crystal & method & remark & average cation coordination \\
\hline
melt-quenched amorphous Ga17.4Zn10.6Mg8.1Sn6.4O57.5 & ML-r2SCAN+rVV10 & a learned potential made the glass & 4.7 \\
amorphous Mo59Nb25Ti16 oxide & ML-r2SCAN+rVV10 & a learned potential made the glass & 5.2 \\
melt-quenched amorphous Al34.8Sc5.2O60 & ML-r2SCAN+rVV10 & a learned potential made the glass & 4.8 \\
melt-quenched amorphous Si15Y13.9Ge5.1Zn2.6O63.5 & ML-r2SCAN+rVV10 & a learned potential made the glass & 5.1 \\
melt-quenched amorphous Ti20Ge10.3Zr3O66.7 & ML-r2SCAN+rVV10 & a learned potential made the glass & 5.2 \\
amorphous Sn$_{0.83}$Si$_{0.13}$Pb$_{0.04}$O$_{1.96}$ & ML-r2SCAN+rVV10 & a learned potential made the glass & 5.6 \\
amorphous Hf53Si24Ta23 oxide & ML-r2SCAN+rVV10 & a learned potential made the glass & 5.6 \\
melt-quenched amorphous Hf28.4Na6.5K3.4O61.7 & ML-r2SCAN+rVV10 & a learned potential made the glass & 6.2 \\
melt-quenched amorphous Hf22.1Nb6.6Ga4.3O67.1 & ML-r2SCAN+rVV10 & a learned potential made the glass & 6.1 \\
melt-quenched amorphous Sn26.5W3.3In2.9O67.3 & ML-r2SCAN+rVV10 & a learned potential made the glass & 5.8 \\
melt-quenched amorphous Si–Al–Zn–O–N (22.8 at.% Si, 14.7 at.% Al, 3.3 at.% Zn, 36.2 at.% O and 23.1 at.% N) & ML-r2SCAN+rVV10 & a learned potential made the glass & 4.1 \\
melt-quenched amorphous Mg–B–O–N (28.5 at.% Mg, 24.2 at.% B, 12.3 at.% O and 35 at.% N) & ML-r2SCAN+rVV10 & a learned potential made the glass & 3.9 \\
melt-quenched amorphous Zr16.6Hf10.1Al8O65.3 & ML-r2SCAN+rVV10 & a learned potential made the glass & 6.1 \\
melt-quenched amorphous Ta15.4Hf11.8Nb3O69.7 & ML-r2SCAN+rVV10 & a learned potential made the glass & 6.0 \\
amorphous Sb53Sn39Ge8 oxide & ML-r2SCAN+rVV10 & a learned potential made the glass & 5.4 \\
amorphous Si44B31Hf25 oxide & ML-r2SCAN+rVV10 & a learned potential made the glass & 4.1 \\